| Compound | Space group | System | Method | Result |
|---|---|---|---|---|
| Hf3CrBi3RhBr24 | P-31m | at a temperature of 300 K | ML-r²SCAN+U+rVV10 | lattice thermal conductivity κ_pure of isotopically pure material 0.52 W/(m·K) |
| MgInRhO4 | Imma | at a temperature of 300 K | ML-DFT-r2SCAN | lattice thermal conductivity κ_pure of isotopically pure material 29.3 W/(m·K) |
| Sr2AuP | Fm-3m | temperature: 300 | ML-r²SCAN+rVV10 | mean κ_lat at room temperature with no phonon–isotope scattering (r2SCAN phonon BTE) 1.44 W/(m·K) |
| Ca3BrCl5 | P-1 | at a temperature of 300 K | ML-r²SCAN+rVV10 | lattice thermal conductivity κ_pure of isotopically pure material 1.18 W/(m·K) |
| PoTe15O48 | R-3 | at a temperature of 300 K | ML-DFT-r2SCAN | lattice thermal conductivity κ_pure of isotopically pure material 27.1 W/(m·K) |
| Zn4Hf4O11 | Pm | at a temperature of 300 K | ML-DFT-r2SCAN | lattice thermal conductivity κ_pure of isotopically pure material 2.72 W/(m·K) |
| BaTiOF4 | Pbcm | at a temperature of 300 K | ML-DFT-r2SCAN | lattice thermal conductivity κ_pure of isotopically pure material 1.68 W/(m·K) |
| MnMoO4 | Imma | at 300 K | ML-r²SCAN+U | lattice thermal conductivity κ_pure of isotopically pure material 3.24 W/(m·K) |
| Mn4OF6 | P42/nmc | at a temperature of 300 K | ML-r²SCAN+U | lattice thermal conductivity κ_pure of isotopically pure material 3.5 W/(m·K) |
| SrIn2As2 | P2/m | - | ML-DFT-r2SCAN | mean κ_lat at room temperature with no phonon–isotope scattering (r2SCAN phonon BTE) 3.3 W/(m·K) |
| SrFe2P2 | I4/mmm | at a temperature of 300 K | ML-DFT-r2SCAN | lattice thermal conductivity κ_pure of isotopically pure material 8.3 W/(m·K) |
| Bi2GeTe3 | C2/c | at a temperature of 300 K | ML-r²SCAN+rVV10 | lattice thermal conductivity κ_pure of isotopically pure material 0.87 W/(m·K) |